Estimated by a model fitted to DFT

With ML-estimated r2SCAN, we obtain for interstitial W atoms in the +2 charge state in 4H-SiC a kinetic barrier to long-range diffusion of 2.45 eV. With surrogate HSE06, we obtain for a complex of a Si_O substitution and zirconium replacing a hafnium atom in HfO2 [Pca21] (remark: shallow levels aren't counted) a (+6/+4) level measured from the valence band maximum of 2.32 eV. With surrogate HSE06, we obtain for I substituting for N with the Be_i defect as its nearest neighbour in wurtzite GaN [P63mc] a binding energy (positive if they attract) (I_N(+2) + Be_i(+2) → I_N–Be_i(+4)) of -1.56 eV. With ML-predicted r2SCAN, we obtain for interstitial Au atoms in charge state +2 in α-Al2O3 a long-range migration barrier of 1.91 eV. Calculations on Be on Zr's site next to Nb on Zr's site in monoclinic ZrO2 [P21/c] with surrogate HSE06 yield a binding energy evaluated at the conduction band's bottom of -0.18 eV.